Task: estimate the ML-r²SCAN on a learned potential's paths result for niobium vacancy hopping in body-centered cubic niobium (path: the easiest).
Answer: migration barrier 0.5 eV